Surrogate-model predictions

At the surrogate r2SCAN level, Ta(i) carrying total charge -1 in SiC (4H) shows a rate-limiting migration barrier of 2.16 eV.

According to ML-HSE06, Be on the Ga site paired with a Cl_As substitution in zinc-blende GaAs (remark: shallow levels aren't counted) has a transition level above valence band (+1/-1) of 1.21 eV.

According to ML-estimated HSE06, the Mg_Zr-Hf_i pair in HfZrO4 in Pc (an ordered alloy) (remark: shallow levels aren't counted) has a transition level above valence band (-2/-3) of 5.36 eV.

At the surrogate DFT-HSE06 level, C on Ga's site next to interstitial vanadium (V, which isn't a vacancy) in wurtzite GaN in P63mc (remark: shallow levels aren't counted) shows a (1+/0) donor level above the valence band of 2.92 eV.